Machine-learning estimates, not calculations

cubic TiIr3(111)/hexagonal beryllium oxide (0001)B by ML-estimated r2SCAN+rVV10 (remark: this method failed a lab check: work of separation) → ideal work of separation 1.96 J/m²
cubic niobium-tin(100)/WC-type molybdenum phosphide (10-10) by ML-estimated r2SCAN+rVV10 → ideal work of separation 3.44 J/m²
orthorhombic germanium selenide (100)/orthorhombic calcium sulfate (100) by ML-estimated r2SCAN+rVV10 → ideal work of separation 0.25 J/m²
tetragonal Sr2Nb5O9(001)/tetragonal lanthanum oxychloride (001) by ML-estimated r2SCAN+rVV10 (remark: this method failed a lab check: work of separation) → ideal work of separation 0.92 J/m²
rhombohedral GST124(0001)/rhombohedral MgPdF6(0001) by ML-estimated r2SCAN+rVV10 → ideal work of separation 0.68 J/m²
CsCl-type NdHg(110)/cubic ruthenium aluminide (110) by ML-estimated r2SCAN+rVV10 → ideal work of separation 2.94 J/m²
titanium disilicide (001) [Cmcm]/hexagonal InGaO3(10-12) by ML-estimated r2SCAN+rVV10 (remark: this method failed a lab check: work of separation) → ideal work of separation 2.07 J/m²
tetragonal cobalt distannide (110)/tetragonal pentavanadium trisilicide (101) by ML-estimated r2SCAN+rVV10 → ideal work of separation 3.08 J/m²
P4/mbm V3B2(100) on Fd-3m LaRu2(111) by ML-estimated r2SCAN+rVV10 → ideal work of separation 4.22 J/m²
tetragonal V3B2(110)/cubic Ni3Ge(110) by ML-estimated r2SCAN+rVV10 → ideal work of separation 5.48 J/m²
trigonal Ti3O(10-10)/hexagonal Nb3S4(10-10) by ML-estimated r2SCAN+rVV10 → ideal work of separation 2.39 J/m²
scheelite-type zirconium germanate (112)/tetragonal barium trisulfide (100) by ML-estimated r2SCAN+rVV10 → ideal work of separation 0.69 J/m²